Approximate values from a learned model for known or invented materials:

ML-r2SCAN+U and HSE06 run on Tl12PbW2F21 (C2/m) finished: static dielectric constant ε_0 = 18
ML-HSE06 + spin-orbit coupling run on In0.25Ga0.75N/ZnO on AlN(0001) (remark: this method failed a lab check) finished: valence band offset (In0.25Ga0.75N relative to ZnO) = 0.2 eV
ML-r2SCAN+rVV10 run on a-Si0.68Y0.24Al0.08O1.29N0.36 (remark: a learned potential made the glass) finished: ρ = 3.3 g/cc
ML-r2SCAN+rVV10 run on KNa2VSeS4 (I4122) finished: hole effective mass = 2.0 m_0
ML-DFT-HSE06 run on BaZn2MoN4 (P3121) finished: estimated bandgap = 2.8 eV
ML-DFT-HSE06 run on Na3RhSiO4(CO3) (P21/m) finished: estimated bandgap = 3.9 eV
ML-r2SCAN+rVV10 with HSE06 band edges run on P21/c MoO2(010) on F-43m GaSb(110) (remark: this method failed a lab check) finished: n-type barrier height = 0.5 eV
ML-r2SCAN+rVV10 run on amorphous Al62Cu21B17 oxide (remark: a learned potential made the glass) finished: ρ = 3.4 g/cc
ML-HSE06 + spin-orbit coupling run on HgxMg1−xSe (x = 0.6875)/GaAs1−xSbx (x = 0.75) interface grown on InP(001) (remark: this method failed a lab check) finished: conduction band offset (GaAs0.25Sb0.75 relative to Hg0.6875Mg0.3125Se) = 1.0 eV
ML-G0W0 with spin-orbit coupling run on Bi2MnHfS6 (C2/m) finished: estimated bandgap = 1.5 eV
ML-DFT-r2SCAN run on La3SbO3 (C2/m), (10-2)-oriented surface, from the bulk band edges finished: ionization potential (IP) = 3.0 eV
an ML model of the study of adsorption in HSE06+D4 (starting from r2SCAN's structures) run on Nb15O37 (C2/m), (401)-oriented surface finished: CH3 adsorption energy (HSE06+D4) = 0.2 eV